Estimated by a model fitted to DFT

ML-estimated HSE06 run on zinc-blende GaAs, complex of F on the As site and interstitial Cl finished: Fermi-level-dependent binding energy at mid-gap = 2.2 eV
ML-estimated HSE06 run on hafnon, HfSiO4, single Na atom replacing Hf adjacent to the In-on-Hf substitution finished: fixed-charge binding energy for In_Hf(-1) + Na_Hf(+1) → In_Hf–Na_Hf(0) = 0.5 eV
ML-predicted HSE06 run on β-Si3N4, C-on-N substitution in the first coordination shell of the Ga_Si substitutional defect (remark: shallow levels aren't counted) finished: +1/0 charge-state transition energy above the VBM = 0.32 eV
ML-predicted HSE06 run on bixbyite In2O3, first-neighbour pair formed by the Li-on-In substitution and Sr on the In sublattice finished: reaction energy gain for Li_In(-2) + Sr_In(-1) → Li_In–Sr_In(-3) = -0.59 eV
surrogate r2SCAN run on rutile SnO2, interstitial Ga atoms carrying total charge +1 finished: energy barrier for diffusion (excluding formation) = 0.53 eV
ML-predicted HSE06 run on GeO2 (space group P3121), interstitial Cd atoms [0], α-quartz finished: migration energy = 0.35 eV
surrogate HSE06 run on monoclinic ZrO2, barium substituting for zirconium next to sodium substituting for zirconium finished: binding energy for all-neutral constituents = 2.39 eV
estimated HSE06 run on cubic BN, complex of Ga replacing a B atom and Na substituting for B (remark: shallow levels aren't counted) finished: -1/-2 level relative to the VBM = 2.3 eV
ML-predicted HSE06 run on HfZrO4 (space group Pc), Ge_Hf-In_Zr complex, an ordered alloy (remark: shallow levels aren't counted) finished: transition level above valence band (-1/-3) = 4.36 eV
surrogate HSE06 run on diamond, P_C-Ru_C complex (remark: shallow levels aren't counted) finished: transition level below conduction band (-1/-2) = 0.23 eV
ML-estimated HSE06 run on 2H-WSe2, selenium vacancy beside an iodine atom occupying a selenium site finished: energy released by the reaction I_Se(+1) + v_Se(-1) + e⁻ → I_Se–v_Se(-1) = 0.6 eV
ML-HSE06 run on polar orthorhombic HfO2, Na on Hf's site next to Se on O's site finished: association energy for Na_Hf(-1) + Se_O(+2) → Na_Hf–Se_O(+1) = 3.47 eV
surrogate HSE06 run on alpha-quartz SiO2 (space group P3221), interstitial Fe as a nearest neighbour of one Zr atom in place of a host Si atom finished: binding energy (attraction positive) for Zr_Si(0) + Fe_i(+1) → Zr_Si–Fe_i(+1) = 0.26 eV
ML-predicted HSE06 run on GaSb-I, first-neighbour pair formed by O substituting for Sb and a single Si atom replacing Ga finished: binding energy (positive if they attract) (O_Sb(+1) + Si_Ga(+1) → O_Sb–Si_Ga(+2)) = 0.15 eV
ML-HSE06 run on diamond-cubic Ge (space group Fd-3m), Mn on Ge's site next to interstitial Cu (remark: shallow levels aren't counted) finished: E(+1/0) − E_VBM = 0.24 eV
ML-predicted r2SCAN run on ZnS (space group F-43m), Sn_Zn with a neighbouring V_Zn carrying total charge 0, zinc-blende finished: long-range migration barrier = 1.68 eV
estimated HSE06 run on θ-Al2O3 (space group C2/m), nearest-neighbour configuration of Na on the Al sublattice and Sr on the Al sublattice (remark: shallow levels aren't counted) finished: +1/0 thermodynamic level (from VBM) = 0.92 eV
ML-estimated r2SCAN run on rock-salt TaC, Hf_C–V_C complex finished: migration barrier = 4.28 eV
ML-estimated HSE06 run on cubic Y2O3 (space group Ia-3), extra Mn atom between lattice sites in the first coordination shell of Zr on the Y sublattice (remark: shallow levels aren't counted) finished: E(+2/+1) − E_VBM = 3.35 eV
ML-r2SCAN run on TiN (space group Fm-3m), vacancy-mediated I diffusion, rock-salt, on Ti's site, paired with a vacancy of Ti finished: energy barrier for diffusion (excluding formation) = 4.19 eV
estimated HSE06 run on wurtzite GaN, complex of a C atom occupying a N site and F replacing a N atom finished: energy released by the reaction C_N(-1) + F_N(+2) → C_N–F_N(+1) = 1.12 eV
ML-estimated HSE06 run on silicon, substitutional Ag on the Si sublattice paired with a Cr_i interstitial finished: binding energy with the Fermi level at the conduction band's bottom = 1.63 eV
ML-estimated HSE06 run on cubic AlAs, Cd occupying one Al site adjacent to Si occupying one As site finished: binding energy (positive if they attract) (Cd_Al(-1) + Si_As(-1) + 2 h⁺ → Cd_Al–Si_As(0)) = 0.04 eV
surrogate HSE06 run on 4H-SiC, C interstitial next to Sb substituting for Si finished: binding energy for all-neutral constituents = 1.08 eV
estimated HSE06 run on beta-Ga2O3 (space group C2/m), C substituting for O next to a V_Ga vacancy (remark: shallow levels aren't counted) finished: -1/-3 ionization level above the VBM = 4.07 eV
ML-HSE06 run on zinc-blende InP, Ga on In's site next to S on P's site finished: neutral complex dissociation energy = -0.03 eV
ML-estimated HSE06 run on rhombohedral LaAlO3 (space group R-3c), Sr at a La site beside Sn substituting for La (remark: shallow levels aren't counted) finished: ε(+2/+1) above the valence band maximum = 0.08 eV
ML-estimated HSE06 run on periclase (MgO), Ge on the Mg sublattice paired with substitutional Na on the Mg site at nearest-neighbour distance finished: equilibrium binding energy at mid-gap = 0.97 eV
ML-r2SCAN run on zinc-blende BAs, +1 state of substitutional Mo on the B sublattice diffusing with a B vacancy finished: kinetic barrier to long-range diffusion = 3.82 eV
ML-estimated HSE06 run on cuprite Cu2O, nearest-neighbor pair of a F_O substitution and an As_O substitution finished: fixed-charge binding energy for As_O(0) + F_O(+1) → As_O–F_O(+1) = 0.2 eV
surrogate r2SCAN run on Si2N2O (space group Cmc21), interstitially diffusing Co in the +2 charge state, orthorhombic finished: migration enthalpy = 0.41 eV
estimated HSE06 run on wurtzite BeO, Zr in place of one Be atom next to an extra, interstitial Cr atom (remark: shallow levels aren't counted) finished: (+5/+4) level measured from the valence band maximum = 1.05 eV